Machine-learning estimates, not calculations

When TiO(20-1) deposited on FeRh(100) is calculated with ML-r2SCAN+rVV10, the work of separation per unit area is 3.94 J/m^2.

We ran ML-r2SCAN+rVV10 on hexagonal NbN(10-11) deposited on YSi(010) and found that its work of separation per unit area is 3.15 J/m^2.

We ran ML-r2SCAN+rVV10 on CoSb3(110) deposited on ScAuSn(110) and found that its work of separation per unit area is 2.2 J/m^2.

When FeRh(100) deposited on InSe(0001) (P-6m2) is calculated with ML-r2SCAN+rVV10 (remark: this method failed a lab check: work of separation), the work of separation per unit area is 1.92 J/m^2.

We ran ML-r2SCAN+rVV10 on MoN(10-10) deposited on IrP3(100) (remark: this method failed a lab check: work of separation) and found that its work of separation per unit area is 2.56 J/m^2.

When Hf3Ge2(111) deposited on Nb3B2(100) is calculated with ML-r2SCAN+rVV10, the work of separation per unit area is 3.87 J/m^2.

When I4/m Nb21S8(100) on Im-3m Ta(100) is calculated with ML-r2SCAN+rVV10, the work of separation per unit area is 4.39 J/m^2.

When MnBi(10-10) deposited on TaGe2(10-10) is calculated with ML-r2SCAN+rVV10, the work of separation per unit area is 1.8 J/m^2.

When Ba2Nb5O9(001) deposited on TaRu(110) is calculated with ML-r2SCAN+rVV10, the work of separation per unit area is 2.53 J/m^2.

We ran ML-r2SCAN+rVV10 on Bi2Ru2O7(111) deposited on AcH2(111) and found that its work of separation per unit area is 3.79 J/m^2.

When RuB2(110) deposited on MnPt(001) is calculated with ML-r2SCAN+rVV10, the work of separation per unit area is 3.89 J/m^2.

When CdO(100) deposited on Ca4Sb2O(001) is calculated with ML-r2SCAN+rVV10, the work of separation per unit area is 1.11 J/m^2.

When P-3m1 Ba3MgNb2O9(10-12) on F-43m GaAs(110) is calculated with ML-r2SCAN+rVV10, the work of separation per unit area is 0.92 J/m^2.

When P6/mmm TiB2(0001) on P6/mmm CoSn(10-10) is calculated with ML-r2SCAN+rVV10, the work of separation per unit area is 4.38 J/m^2.

When a La(111) coating on V2C(110) (ζ-Fe2N structure) is calculated with ML-r2SCAN+rVV10 (remark: this method has passed no lab check, and failed one on pairs that react), the interface separation energy is 3 J/m^2.

We ran ML-r2SCAN+rVV10 on a Ba(110) coating on TiB(210) (FeB structure) (remark: this method has passed no lab check, and failed one on pairs that react) and found that its interface separation energy is 1.76 J/m^2.

We ran ML-r2SCAN+rVV10 on BeO2H2(001) deposited on PbTe(100) and found that its work of separation per unit area is 0.4 J/m^2.

We ran ML-r2SCAN+rVV10 on ZrIr3(110) deposited on BaSnO3(100) (remark: this method failed a lab check: work of separation) and found that its work of separation per unit area is 2.61 J/m^2.

We ran ML-r2SCAN+rVV10 on TmIn3(100) deposited on PtAl(100) and found that its work of separation per unit area is 2.37 J/m^2.

When FeAl6(100) deposited on Re(10-10) is calculated with ML-r2SCAN+rVV10, the work of separation per unit area is 3.87 J/m^2.

When Pnnm NiSb2(110) on I4/mmm La2O2Te(102) is calculated with ML-r2SCAN+rVV10 (remark: this method failed a lab check: work of separation), the work of separation per unit area is 0.65 J/m^2.

We ran ML-r2SCAN+rVV10 on Pbcn Rh2S3(100) on R-3m LiRhO2(10-14) and found that its work of separation per unit area is 1.45 J/m^2.

We ran ML-r2SCAN+rVV10 on a Pt(001) coating on WSi-terminated W5Si3(110) (W5Si3 structure) (remark: this method has passed no lab check, and failed one on pairs that react) and found that its interface separation energy is 5.38 J/m^2.

We ran ML-r2SCAN+rVV10 on Pnma PtGe(001) on Fm-3m ScAs(100) and found that its work of separation per unit area is 1.28 J/m^2.

When AlInAs2(100) [zincblende (110)] deposited on RuIn3(101) is calculated with ML-r2SCAN+rVV10, the work of separation per unit area is 1.52 J/m^2.

We ran ML-r2SCAN+rVV10 on Fm-3m TaN(100) on Pnnm OsSb2(101) (remark: this method failed a lab check: work of separation) and found that its work of separation per unit area is 2.28 J/m^2.

When F-43m SiC(110) on Fddd InOF(101) is calculated with ML-r2SCAN+rVV10, the work of separation per unit area is 2.91 J/m^2.

When Ir(111) deposited on Ag(110) is calculated with ML-r2SCAN+rVV10, the work of separation per unit area is 2.92 J/m^2.

We ran ML-r2SCAN+rVV10 on Th(111) deposited on NiAl(110) and found that its work of separation per unit area is 2.83 J/m^2.

When Fm-3m Ag(111) on I-4 Ni3P(101) is calculated with ML-r2SCAN+rVV10, the work of separation per unit area is 2.22 J/m^2.

When C2/m CuAl(001) on Fddd SrN6(011) is calculated with ML-r2SCAN+rVV10 (remark: this method failed a lab check: work of separation), the work of separation per unit area is 0.66 J/m^2.

When PdSb2(100) deposited on CuMnAs(100) is calculated with ML-r2SCAN+rVV10, the work of separation per unit area is 1.53 J/m^2.